| formula | space group | case | theory | ionization energy [eV] |
|---|---|---|---|---|
| PdO2(110) surface | Pnnm | from the bulk band edges | ML-r²SCAN | 7.91 |
| SrCu(PO4)F(001) surface | P2_12_12_1 | from the bulk band edges | ML-HSE06 | 7.01 |
| Sr3PbS4(103) surface | I4/mmm | from the bulk band edges | ML-HSE06 | 4.32 |
| Gd2Cu2O2SeS(110) surface | P4mm | from the bulk band edges | ML-r²SCAN | 4.07 |
| LiNaGeO3 | Pna21 | (110) surface, from the bulk band edges | ML-HSE06 | 6.94 |
| C6H8O4(001) surface | P1 | from the bulk band edges | ML-r²SCAN | 6.19 |
| ordered MgTe0.5S0.5(11-20) surface | P6_3/mmc | from the bulk band edges | ML-r²SCAN | 4.62 |
| AgAsTeO5(110) surface | P-1 | from the bulk band edges | ML-HSE06 | 7.06 |
| ordered Ba0.5Ca0.5Si2(101) surface | Pnma | from the bulk band edges | ML-r²SCAN | 3.40 |
| Rb2CaZnF6(11-20) surface | P3m1 | from the bulk band edges | ML-HSE06 | 8.93 |
| CsNiInF6(011) surface | Imma | from the bulk band edges | ML-HSE06 | 7.19 |
| In2SnO4(010) surface | Ama2 | from the bulk band edges | ML-r²SCAN | 5.67 |
| Ba4Mg2Ge9O24 | Amm2 | (151) surface, from the bulk band edges | ML-HSE06 | 7.93 |
| LaCuF2 | P63/mmc | (10-11) surface, from the bulk band edges | ML-r²SCAN | 3.68 |
| Ca3In2P4 | Pnnm | (110) surface, from the bulk band edges | ML-HSE06 | 4.07 |
| KBaScWO6(110) surface | F-43m | from the bulk band edges | ML-HSE06 | 7.13 |